ML-r2SCAN predicts that TiCr2 on InAlP2(110) has an interface energy per unit area of 0.17 J m-2.

ML-r2SCAN+rVV10 predicts that FH8O2PSi15 (space group P-1) has a formation energy of -0.41 eV atom⁻¹.

ML-r2SCAN gives amorphous hafnium niobium barium oxide (Nb/(Hf+Nb+Ba) = 0.29, Ba/(Hf+Nb+Ba) = 0.18) (remark: a learned potential made the glass) a total dielectric constant (electronic + ionic) of 17.8.

ML-HSE06 with spin-orbit coupling gives Zr3Pd4Sb4 (space group P-43m) a predicted energy band gap of 0.83 eV.

ML-HSE06 with spin–orbit coupling predicts that In0.25Ga0.75As0.125Sb0.875/Ge, strained to Si0.625Ge0.375 (001) (remark: this method failed a lab check) has a VBO (first layer − the second layer) of 0.51 eV.

ML-HSE06 gives Br6Cs3V (space group R-3c) a predicted energy band gap of 2.82 eV.

ML-r2SCAN with HSE06 band edges predicts that the interface between PdGa and AlN(000-1) (remark: this method failed a lab check) has an electron injection barrier of 3.17 eV.

ML-r2SCAN predicts that Ca10O26Ta6 (space group P-3) (remark: without LO-TO splitting) has a highest optical phonon frequency at Γ of 898 cm⁻¹.

ML-HSE06 predicts that a C dopant on a S site (C_S) in ordered As2Se1.5S1.5 (space group P31m) (remark: further charges may be stable) has an ε(0/−) − Ev of 0.36 eV.

an ML model of the study of a defect (r2SCAN, against HSE06's band edges) predicts that a Rh dopant on a P site (Rh_P) in Cu2P7 (space group C2/m) (remark: further charges may be stable) has a defect formation energy at mid-gap under the most favorable growth conditions of 2.36 eV.

an ML model of a dielectric-dependent hybrid with spin–orbit coupling predicts that KTaO3/Sr0.5Pb0.5Zr0.5Sn0.5O3, strained to Ba0.5Sr0.5HfO3 (001) (remark: this method failed a lab check) has a VBO (first layer − the second layer) of -0.45 eV.

ML-r2SCAN predicts that Rh in dilute solid solution in Ir (iridium) (space group Fm-3m) has a dissolution energy from the elemental solute of -0.09 eV.